Estimates, from a fitted model

For each compound: ML-estimated work function [electron volts]; ML-estimated thermal conductivity κ [W/(m K)]
Ce4Zn12Ge7: 4.05, 2.1
Tl5As3: 4.21, 5.8
PrGa3Si3: 4.04, 18
Cs0.0625Sn0.98Zn1.1875Cu1.6Se4: 5.40, 2.3
Ti0.9Nb0.1C: 4.24, 35
W0.2Mo0.8: 4.45, 130
Mn3B7: 4.66, 38
RbCSNCl0.01: 4.21, 1.2